| compound | functional | remark | predicted Tauc band gap [eV] |
|---|---|---|---|
| amorphous Ge30Ag28Ga19Te23 | ML-r2SCAN with HSE06's shift | a learned potential made the glass; this method failed a lab check | 0.39 |
| a-Si–Al–O–N (36.7 at.% Si, 4.5 at.% Al, 15.9 at.% O and 42.9 at.% N) | ML-r2SCAN with HSE06's shift | a learned potential made the glass; this method failed a lab check | 4.87 |
| a-NbTeSe (atomic ratio Nb:Te:Se = 18:40:42) | ML-r2SCAN with HSE06's shift | a learned potential made the glass; this method failed a lab check | 0.94 |
| amorphous Sr55Zr24Mg21 oxide | ML-r2SCAN with HSE06's shift | a learned potential made the glass; this method failed a lab check | 4.78 |